Machine-learning estimates, not calculations

Pbam Ti9Se2(010)/Pm-3m YPd3(110) | estimated r2SCAN+rVV10 | work of separation per unit area 2.99 J m-2
Al(111)/B-terminated CuAl2-type Ta2B(001) | estimated r2SCAN+rVV10 (remark: this method has passed no lab check, and failed one on pairs that react) | interface separation energy 3.13 J m-2
I4_1/amd Mo2N(001)/Fd-3m Ti2C(100) | estimated r2SCAN+rVV10 | work of separation per unit area 5.2 J m-2
Pnma BaCO3(101)/I4_1/a CaWO4(001) | estimated r2SCAN+rVV10 | work of separation per unit area 0.73 J m-2